# Estimates from a network trained on simulations for real and hypothetical materials

[ML-r2SCAN shifted to the HSE06 gap] PdMgTeO6 (P321, #150): predicted absorption onset relative to the band gap = 0.109 eV